Estimates, from a fitted model

Columns: ML-estimated band gap [eV]; ML-estimated volume modulus [GPa]; ML-estimated Debye temperature [K]; ML-estimated formation energy [eV/atom]; ML-estimated Young modulus [GPa]
La$_{3}$VSbS$_{7}$ is 1.41 56 259 -1.81 71
K$_{2}$MgO$_{2}$ is 4.31 52 392 -2.03 61
Yb0.4Lu1.6MgSe4 [Fd-3m] is 2.30 62 211 -1.86 58
B$_{2}$CoO$_{6}$Pb is 2.41 149 454 -1.92 161
SnSe0.4S0.6 is 0.99 36.7 205 -0.50 49.5
Ge$_{0.24}$TePb$_{0.76}$ is 0.32 38.0 169 -0.32 54
LaMgPO is 2.11 82 405 -2.34 123
Tb$_{0.7}$Tm$_{0.3}$AgS$_{2}$ is 2.24 66 233 -1.52 68
K$_{4}$Zn(SiSe$_{3}$)$_{2}$ is 2.90 20.5 185 -1.14 26.1
Na$_{2}$Sn(GeSe$_{3}$)$_{2}$ is 1.93 21.6 173 -0.63 26.9
CsN3O5 is 3.32 17.7 196 -0.58 21.4
CuSb$_{0.96}$V$_{0.04}$S$_{2}$ is 1.32 47.8 261 -0.34 64
SrLi$_{10}$MnIN$_{5}$ is 1.87 58 468 -0.72 97
EuTaO₄ is 4.40 170 401 -3.44 195
Sb$_{0.9}$Hg$_{0.14}$Ga$_{0.86}$Te$_{0.1}$ is 0.56 56 234 -0.20 71
Nd$_{2}$TaMnO$_{6}$ is 2.32 159 394 -3.27 174
MgIr(BiO$_{3}$)$_{2}$ is 0.63 116 313 -1.50 134
KY$_{2}$Ag$_{3}$Te$_{5}$ is 1.29 37.1 177 -0.99 46.7
Ga1.962Pd0.038O3 is 4.59 193 558 -2.23 220
Fe$_{0.1}$Tc$_{0.9}$CsO$_{4}$ is 2.30 20.1 179 -1.77 21.3
Sc1.03Gd0.97Se3 is 1.24 69 247 -2.00 81
Sm$_{0.4}$Sr$_{0.6}$MnO$_{3}$ is 1.32 162 514 -2.74 217
Ge$_{0.25}$Si$_{0.75}$C is 2.87 216 974 -0.25 424
Y$_{2}$INO$_{2}$ is 3.04 58 273 -2.72 80